Surrogate-model predictions

* monoclinic LiTa3O8(110)/cubic SrF2(111) interface: ML-predicted r2SCAN+rVV10 ideal work of separation 0.31 J m⁻²
* cubic Pt(111)/cubic ScPt(110) interface: ML-predicted r2SCAN+rVV10 ideal work of separation 3.98 J m⁻²
* orthorhombic Ru4Si3(001)/hexagonal BeO(10-10) interface: ML-predicted r2SCAN+rVV10 (remark: this method failed a lab check: work of separation) ideal work of separation 0.99 J m⁻²
* Al(111) coating on baddeleyite-type HfO2(−111): ML-predicted r2SCAN+rVV10 (remark: this method failed a lab check: a work of adhesion's change between two substrates) ideal work of separation 0.97 J m⁻²
* hexagonal Lu(0001)/tetragonal NbGa3(112) interface: ML-predicted r2SCAN+rVV10 ideal work of separation 3.1 J m⁻²
* P4132 Mo3Al2C(100) on P4/nmm BaHI(001): ML-predicted r2SCAN+rVV10 (remark: this method failed a lab check: work of separation) ideal work of separation 0.65 J m⁻²
* Hf(0001) coating on TiSi(210): ML-predicted r2SCAN+rVV10 (remark: this method has passed no lab check, and failed one on pairs that react) ideal work of separation 3.5 J m⁻²
* cubic V3Sb(111)/tetragonal HfGeO4(112) interface: ML-predicted r2SCAN+rVV10 (remark: this method failed a lab check: work of separation) ideal work of separation 2.98 J m⁻²
* Tl(0001) coating on B-ended MoB2(0001): ML-predicted r2SCAN+rVV10 (remark: this method has passed no lab check, and failed one on pairs that react) ideal work of separation 1.53 J m⁻²
* monoclinic Cu2SiSe3(010)/orthorhombic BaSiN2(010) interface: ML-predicted r2SCAN+rVV10 ideal work of separation 0.57 J m⁻²
* cubic Ag2O(110)/hexagonal BeO(11-20) interface: ML-predicted r2SCAN+rVV10 ideal work of separation 0.94 J m⁻²
* cubic Nb(111)/hexagonal Mo2GaC(0001) interface: ML-predicted r2SCAN+rVV10 ideal work of separation 4.76 J m⁻²
* tetragonal In(110)/tetragonal Mo5Ge3(100) interface: ML-predicted r2SCAN+rVV10 ideal work of separation 1.78 J m⁻²
* cubic NbC(100)/orthorhombic AuSn4(110) interface: ML-predicted r2SCAN+rVV10 ideal work of separation 0.98 J m⁻²
* orthorhombic YGe3(010)/tetragonal Y2BiO2(001) interface: ML-predicted r2SCAN+rVV10 ideal work of separation 3.15 J m⁻²
* Cr(110) on MoN(10−11) (δ-MoN structure): ML-predicted r2SCAN+rVV10 (remark: this method has passed no lab check, and failed one on pairs that react) ideal work of separation 4.02 J m⁻²
* Fm-3m DyH2(111) on P63mc ZnO(0001)B: ML-predicted r2SCAN+rVV10 (remark: this method failed a lab check: work of separation) ideal work of separation 2.59 J m⁻²
* cubic PtIn2(111)/rhombohedral NaInS2(10-14) interface: ML-predicted r2SCAN+rVV10 (remark: this method failed a lab check: work of separation) ideal work of separation 0.62 J m⁻²
* P63/mmc Ti2AlN(10-10) on Pnma Co2Si(101): ML-predicted r2SCAN+rVV10 ideal work of separation 2.73 J m⁻²
* cubic ScPt3(100)/cubic Pd(111) interface: ML-predicted r2SCAN+rVV10 ideal work of separation 4.24 J m⁻²
* P-6m2 TaN(11-20) on P-3m1 Mg3Nb6O11(0001): ML-predicted r2SCAN+rVV10 (remark: this method failed a lab check: work of separation) ideal work of separation 2.34 J m⁻²
* cubic TiW(110) [bcc (110)]/rhombohedral Bi(01-12) interface: ML-predicted r2SCAN+rVV10 ideal work of separation 2.55 J m⁻²
* cubic ZnTe(110)/rhombohedral KDyS2(10-14) interface: ML-predicted r2SCAN+rVV10 ideal work of separation 0.39 J m⁻²
* F-43m ZnSe(110) on Pnma GdScO3(001): ML-predicted r2SCAN+rVV10 ideal work of separation 1.31 J m⁻²
* hexagonal ZrNi3(10-10)/orthorhombic BeAl2O4(100) interface: ML-predicted r2SCAN+rVV10 (remark: this method failed a lab check: work of separation) ideal work of separation 3.32 J m⁻²
* R-3 ZnSnF6(01-12) on Cmc21 Si2N2O(100): ML-predicted r2SCAN+rVV10 ideal work of separation 2.53 J m⁻²
* tetragonal VNi3(101)/tetragonal In(101) interface: ML-predicted r2SCAN+rVV10 ideal work of separation 3.35 J m⁻²
* Pm-3m HfIr3(100) on P4/mmm NbIr(101): ML-predicted r2SCAN+rVV10 ideal work of separation 5.65 J m⁻²
* cubic ScNiSb(110)/tetragonal Cu2ZnSiTe4(110) interface: ML-predicted r2SCAN+rVV10 ideal work of separation 1.23 J m⁻²
* tetragonal MnPd(110)/cubic CoSi2(111) interface: ML-predicted r2SCAN+rVV10 ideal work of separation 3.17 J m⁻²
* hexagonal Hf(0001)/monoclinic MoO2(010) interface: ML-predicted r2SCAN+rVV10 ideal work of separation 4.3 J m⁻²
* CoAl(110) coating on Sr-ended SrZrO3(101): ML-predicted r2SCAN+rVV10 (remark: this method failed a lab check: a work of adhesion's change between two substrates) ideal work of separation 1.24 J m⁻²